# Predictions of a model fitted to DFT for materials that may not exist

Ba2Bi5Ir3RuPt3 (space group Cmmm, no. 65) by ML-r²SCAN -> formation energy -0.30 eV per atom
LiNiBe4 (space group F-43m) by ML-r²SCAN -> formation energy -0.15 eV per atom